Learned estimates of DFT results for materials that may not exist

Compound; Symmetry; System; Method; Remark; Result
manganese cobalt phosphide Mn₂CoP₃; R3̄m, rhombohedral; -; ML-r²SCAN; -; E_f -0.48 eV/atom
interface of AlSb₀.₉₃₇₅As₀.₀₆₂₅ with GaSb₀.₇₅As₀.₂₅ on a (110) In₀.₈₇₅Al₀.₁₂₅As substrate; -; -; ML-HSE06 with spin–orbit coupling; this method failed a lab check; Ec(second layer) - Ec(first layer) -0.53 eV
interface of InP₀.₆₂₅As₀.₃₇₅ with Ga₀.₃₁₂₅Al₀.₆₈₇₅Sb on a (110) InP₀.₇₅Sb₀.₂₅ substrate; -; -; ML-HSE06 with spin–orbit coupling; this method failed a lab check; Ev(first layer) - Ev(second layer) -0.65 eV
Ti2CoIr2SbAl2; P-4m2; -; ML-r²SCAN; -; K0 189 GPa
Te₀.₃₆Se₀.₃Si₀.₂₄Ge₀.₁ glass; -; -; ML-r2SCAN+rVV10; a learned potential made the glass; density 4.14 g/cm3
amorphous B71Nb17Al12 oxide; -; -; ML-r2SCAN with HSE06's shift; "a learned potential made the glass; this method failed a lab check"; predicted Tauc gap 4.71 eV
monolayer HfS2 on MoSi2(110); -; -; ML-r2SCAN+rVV10; -; rigid work of separation 0.76 J m⁻²
amorphous Fe79B13In8; -; -; ML-r²SCAN; a learned potential made the glass; density 7.55 g/cm3
barium aluminum nitride Ba₃Al₂N₄; Pnna, orthorhombic; evaluated at temperature T = 300 K; ML-r²SCAN; -; phonon thermal conductivity of the isotopically pure crystal 2.90 W/m·K
Ag₂NpSr₂Te₃S₁₀; C2/m, monoclinic; -; ML-r²SCAN; -; hole effective mass mp* 1.26 m_e
terbium tantalum oxide TbTaO₄; Pbcn, orthorhombic; -; ML-r²SCAN; -; K0 161 GPa
largely disordered HfIr/a-Al₂O₃ gate stack; -; -; ML-r²SCAN; a learned potential made the glass; unrelaxed work of adhesion 3.99 J m⁻²